Output of a DFT surrogate for possibly hypothetical materials (not calculations):

With ML-r2SCAN+rVV10, we obtain for K6MgS4 (P6_3mc, #186) an electron effective mass m* of 0.4 m0.
Calculations on melt-quenched amorphous SiO2-Y2O3-ZrO2 (molar ratio 81.4:13:5.6) with ML-DFT-r2SCAN (remark: a learned potential made the glass) yield a static relative permittivity εr of 7.1.
Calculations on the (010) facet of Mo3Pd4Sc2 (Pnma, #62) with ML-DFT-r2SCAN yield an electron work function of 4.1 eV.
With ML-HSE06 with spin–orbit coupling, we obtain for In0.5625Ga0.4375As0.6875Sb0.3125/InxAl1−xAs (x = 0.6875), coherently strained to (001)-oriented GaAs (remark: this method failed a lab check) a valence band discontinuity ΔEv (positive if higher in the first layer) of 0.6 eV.
Calculations on Ag3NbS4 (Pmn2_1, #31) with ML-DFT-r2SCAN yield an effective hole mass of 1.2 m0.
With ML-DFT-r2SCAN, we obtain for amorphous Si77Ir23 oxynitride with 6% N (remark: a learned potential made the glass) a static relative permittivity εr of 5.3.
With ML-DFT-r2SCAN, we obtain for Ga2ZrO5 (Cmm2) a modulus of elasticity in shear of 67 GPa.
Calculations on melt-quenched amorphous Al2O3-MgO-SiO2-PbO (molar ratio 18.3:29.6:28.4:23.7) with ML-DFT-r2SCAN (remark: a learned potential made the glass) yield a static relative permittivity εr of 10.
Calculations on the 4H-SiC/a-Ta0.6Y0.4O2.1 interface with ML-r2SCAN with hybrid band edges (remark: a learned potential made the glass; this method failed a lab check) yield a conduction-edge offset (insulator relative to the semiconductor) of 0.3 eV.
With ML-DFT-r2SCAN, we obtain for BaHO2Se3 (P2_1/c, #14) a B0 of 24 GPa.
With ML-HSE06 with spin–orbit coupling, we obtain for InxGa1−xAs (x = 0.3125)/Ge, coherently strained to (001)-oriented GaAs (remark: this method failed a lab check) a valence band discontinuity ΔEv (positive if higher in the first layer) of -0.4 eV.
With ML-DFT-r2SCAN, we obtain for Ni and Y on each other's sites in Y2Ni6Ga (C2/m) (charge: 0) an antisite pair formation energy (nearby sites) of 2.8 eV.